Machine-learning estimates, not calculations

| compound | method | remark | work of separation [J m-2] |
|---|---|---|---|
| Cmc21 Ge2ON2(100) on I-42d CuGaS2(101) | ML-predicted r2SCAN+rVV10 | - | 1.7 |
| I4/mcm Hf2Si(211) on Im-3m Cr(111) | ML-predicted r2SCAN+rVV10 | - | 3.5 |
| tetragonal niobium arsenide (001)/rhombohedral chromium triiodide (0001) interface | ML-predicted r2SCAN+rVV10 | this method failed a lab check: work of separation | 1.6 |
| Fm-3m ScAs(100) on P4/nmm LaOF(100) | ML-predicted r2SCAN+rVV10 | this method failed a lab check: work of separation | 1.2 |
| orthorhombic gallium(100)/cubic zinc sulfide (111)A interface | ML-predicted r2SCAN+rVV10 | this method failed a lab check: work of separation | 0.8 |
| cubic dysprosium dihydride (110)/hexagonal molybdenum monocarbide (11-20) interface | ML-predicted r2SCAN+rVV10 | - | 2.9 |
| I-42d CuBSe2(101) on F-43m ZnSe(110) | ML-predicted r2SCAN+rVV10 | - | 0.6 |
| cubic zirconium dodecaboride (110)/cubic gold(110) interface | ML-predicted r2SCAN+rVV10 | - | 3.1 |
| hexagonal NdGa2(10-12)/orthorhombic LaOS(201) interface | ML-predicted r2SCAN+rVV10 | this method failed a lab check: work of separation | 1.9 |
| hexagonal copper aluminum oxide (10-10)/tetragonal strontium hydride chloride (001) interface | ML-predicted r2SCAN+rVV10 | - | 0.3 |
| hexagonal carbon(0001)/tetragonal tin dioxide (100) interface | ML-predicted r2SCAN+rVV10 | this method failed a lab check: work of separation | 0.4 |
| cubic YIr2(110)/tetragonal TiGa3(112) interface | ML-predicted r2SCAN+rVV10 | - | 3.8 |